Estimates for ideal, clean interfaces

When P63/mmc Tm(0001) on F-43m CdTe(111)B is calculated with ML-r2SCAN+rVV10 (remark: this method failed a lab check: work of separation), the work of separation is 2.1 J/m².